A fitted model's guesses for known or invented materials (not first-principles results):

| Crystal | Space group | Case | Theory | Remark | Result |
|---|---|---|---|---|---|
| B0.49Ba0.31Si0.2O1.445 glass | - | - | ML-r²SCAN with HSE06's shift | a learned potential made the glass; this method failed a lab check | estimated Tauc optical gap 6.40 eV |
| film of ZrGe(010) [Pnma] on GaPO4(10-12) [P3_121] | - | - | ML-r²SCAN+rVV10 with HSE06 band edges | this method failed a lab check | electron Schottky barrier 2.17 eV |
| SnO2-terminated BaSnO3(001) (cubic perovskite type) covered by RuAl(110) | - | - | ML-r²SCAN+rVV10 with HSE06 band edges | - | electron Schottky barrier -0.26 eV |
| Ni2ScTiO6 | P1, #1 | - | ML-HSE06 | - | estimated band gap Eg 2.00 eV |
| MgBe6C2N2 | P-4m2, #115 | - | ML-r2SCAN | - | estimated band gap Eg 2.14 eV |
| YF3(010) [Pnma] deposited on AlPO4(0001) [P3_121] | - | - | ML-r²SCAN+rVV10 | this method failed a lab check | work of interfacial separation 1.39 J m⁻² |
| aluminum scandium silicon oxynitride glass (Sc/(Al+Sc+Si) = 0.22, Si/(Al+Sc+Si) = 0.19, N/(N+O) = 0.5) | - | - | ML-r2SCAN | a learned potential made the glass | zero-frequency dielectric constant 11.8 |
| Te0.22Se0.78 glass | - | - | an ML model of a learned potential | - | mass density 4.57 g/cm³ |
| SrIn2Ga2O7 | C2, #5 | - | ML-r2SCAN | - | low-frequency dielectric constant 12.0 |
| YMgPdAu | F-43m, #216 | - | ML-r2SCAN | - | estimated band gap Eg 0.00 eV |
| K6Ni3Sb2P4 | Cmcm | - | ML-HSEsol | without LO-TO splitting | ω_max(Γ) 450 1/cm |
| SiN2 | Pa-3 | C on Si's site | an ML model of the study of a defect (r²SCAN, against HSE06's band edges) | further charges may be stable | defect formation energy (DFE) with EF at the center of the band gap, under defect-favoring growth conditions 3.40 eV |
| Ca4(SO4)Te | P2_13, #198 | - | ML-r2SCAN | - | average linear thermal expansivity at T = 300 K 14.2 10⁻⁶/K |
| LaVO4 | I41/amd | - | ML-r2SCAN | - | optical permittivity ε_opt 3.86 |
| Zn5Re2N8 | I-4m2 | - | ML-HSE06 | - | estimated band gap Eg 2.01 eV |
| SrCa4TiGa4O13 | I41/amd | - | ML-r2SCAN | - | ε_elec from r2SCAN 3.85 |
| Pm5Sn3 | I4/mcm, #140 | - | ML-r2SCAN | 4f levels left out | estimated band gap Eg 0.00 eV |
| Co5Al5Pb | P-6m2, #187 | - | ML-r2SCAN | - | ρ(300 K) 25.9 μΩ·cm |
| Y4Zr3N8 | P4132 | (221) surface, from the bulk band edges | ML-HSE06 | - | IP 3.70 eV |
| CaO(100) [Fm-3m]/Nb3N5(001) [Cmcm] stack | - | - | ML-r²SCAN+rVV10 with HSE06 band edges | - | valence band offset ΔEv (positive if lower in Nb3N5) -1.47 eV |
| Hf10Zr15PdO49 | P1, #1 | - | ML-r²SCAN and HSE06 | - | low-frequency dielectric constant 22.5 |
| Sr2SnGeTe5 | Cmc21 | (100) surface | ML-r2SCAN | - | surface formation energy 0.34 J m⁻² |
| LiNiGe2 (10-17) surface | R3m, #160 | - | ML-r2SCAN | - | E_vac − EF 3.91 eV |
| Fm-3m Li2Se(111) on Immm Rb2PtS2(011) | - | - | ML-r²SCAN+rVV10 with HSE06 band edges | - | valence band offset ΔEv (positive if lower in Rb2PtS2) -0.69 eV |
| Ba0.5Sr0.5TiO3/BaTi0.25Ge0.75O3 heterojunction on LaSc0.25In0.75O3(001) | - | - | an ML model of a dielectric-dependent hybrid with spin–orbit coupling | this method failed a lab check | conduction band offset ΔEc (positive if lower in Ba0.5Sr0.5TiO3) -0.46 eV |
| TmZn2 | Imma, #74 | - | ML-r2SCAN | - | ΔHf -0.46 eV/atom |
| Tl2Y2PaS6 | C2/m, #12 | - | ML-HSE06 | - | estimated band gap Eg 2.11 eV |
| Cs2Rb2Gd4TiCu6S13 | P4_2/mcm, #132 | at 300 K | ML-r2SCAN | - | κL (isotopically pure) 1.36 W/(m·K) |
| Al2Ga2Co5Sn2Pt5 | Imm2 | - | ML-r2SCAN | - | plasma frequency ωp 3.92 eV |
| Li(110) on Si-ended La2SiO5(010) (X1 oxyorthosilicate structure) | - | - | ML-r²SCAN+rVV10 with HSE06 band edges | - | electron Schottky barrier 1.06 eV |
| film of AuSn(10-10) [P6_3/mmc] on CeO2(111) [Fm-3m] | - | - | ML-r²SCAN+rVV10 with HSE06 band edges | this method failed a lab check | electron Schottky barrier 0.72 eV |
| MnAuGa | P6_3/mmc, #194 | - | ML-r2SCAN | - | ρ(300 K) 22.8 μΩ·cm |